Estimates for ideal, clean interfaces

## Hf2Ge(101) deposited on Nb3Ge(100)
surrogate r²SCAN+rVV10 results
separation work: 4.11 J m-2

## Ta2Ni(211) deposited on Ag3Sn(001)
surrogate r²SCAN+rVV10 results
separation work: 3.03 J m-2

## YPd3(111) deposited on Bi3Se4(0001)
surrogate r²SCAN+rVV10 results
separation work: 1.57 J m-2

## PdSb2(110) deposited on CuRhO2(10-14)
surrogate r²SCAN+rVV10 results
remark: this method failed a lab check: work of separation
separation work: 1.88 J m-2

## β-W(111) deposited on Pt6Si5(001)
surrogate r²SCAN+rVV10 results
separation work: 5.22 J m-2

## HfN(100) deposited on Na2HgO2(110)
surrogate r²SCAN+rVV10 results
remark: this method failed a lab check: work of separation
separation work: 3.34 J m-2

## HfMo2(110) deposited on bcc W(110)
surrogate r²SCAN+rVV10 results
separation work: 5.39 J m-2

## C2 Ni5Ge3(100) on I-42d AgGaTe2(101)
surrogate r²SCAN+rVV10 results
remark: this method failed a lab check: work of separation
separation work: 1.8 J m-2

## B13C2(01-15) deposited on Ru(0001)
surrogate r²SCAN+rVV10 results
separation work: 4.37 J m-2

## Rb2PtCl6(111) deposited on Li2S(111)
surrogate r²SCAN+rVV10 results
separation work: 0.45 J m-2

## ScAl3(110) deposited on BaMoO4(001)
surrogate r²SCAN+rVV10 results
remark: this method failed a lab check: work of separation
separation work: 1.23 J m-2

## LiCl(100) deposited on LaN(100)
surrogate r²SCAN+rVV10 results
separation work: 0.79 J m-2

## Pm-3n V3Ge(110) on P63/mcm Sc5Ge3(10-10)
surrogate r²SCAN+rVV10 results
separation work: 3.57 J m-2

## P63/mmc Hf2S(0001) on P42/nmc Nb4O5(201)
surrogate r²SCAN+rVV10 results
separation work: 3.6 J m-2

## Ti2AlC(0001) deposited on Ba2ZnN2(001)
surrogate r²SCAN+rVV10 results
remark: this method failed a lab check: work of separation
separation work: 1.06 J m-2

## SrSn(001) deposited on Ti3AlN(110)
surrogate r²SCAN+rVV10 results
separation work: 1.91 J m-2

## Ca(001) deposited on BeO(11−20) (wurtzite type)
surrogate r²SCAN+rVV10 results
remark: this method failed a lab check: a work of adhesion's change between two substrates
ideal work of separation (W_sep): 0.52 J m-2

## Ar(110) deposited on cubic C(100)
surrogate r²SCAN+rVV10 results
separation work: 0.44 J m-2

## Ti3Al(10-10) deposited on V2AlC(0001)
surrogate r²SCAN+rVV10 results
separation work: 4.61 J m-2

## Gd3NbO7(100) deposited on HfSe3(10-1)
surrogate r²SCAN+rVV10 results
separation work: 0.9 J m-2

## Mo2N(001) deposited on Sc3InN(100)
surrogate r²SCAN+rVV10 results
separation work: 4.71 J m-2

## Fm-3m HoAs(100) on Pnma ThSe2(100)
surrogate r²SCAN+rVV10 results
remark: this method failed a lab check: work of separation
separation work: 0.58 J m-2

## Imma BaPbO3(121) on P63/mmc Al5C3N(0001)
surrogate r²SCAN+rVV10 results
separation work: 1.52 J m-2

## Nb3B2(100) deposited on LiZn(110)
surrogate r²SCAN+rVV10 results
separation work: 2.66 J m-2

## SrNb4O6(001) deposited on LiGa(100)
surrogate r²SCAN+rVV10 results
separation work: 1.63 J m-2

## CaPtO3(011) deposited on RuAl2(001)
surrogate r²SCAN+rVV10 results
separation work: 2.77 J m-2

## PdGa(100) deposited on Li2CeP2(0001)
surrogate r²SCAN+rVV10 results
remark: this method failed a lab check: work of separation
separation work: 1.16 J m-2

## P213 RhSi(100) on I-42d SiO2(100)
surrogate r²SCAN+rVV10 results
remark: this method failed a lab check: work of separation
separation work: 1.98 J m-2

## Ta2GaC(0001) deposited on Ta2AlC(0001)
surrogate r²SCAN+rVV10 results
separation work: 6.8 J m-2

## LaZn(100) deposited on PtSn(10-11)
surrogate r²SCAN+rVV10 results
separation work: 3.25 J m-2

## FeRh(111) deposited on Ru(0001)
surrogate r²SCAN+rVV10 results
separation work: 4.23 J m-2

## MgAl2O4(100) deposited on MgBe2N2(10-11)
surrogate r²SCAN+rVV10 results
separation work: 1.52 J m-2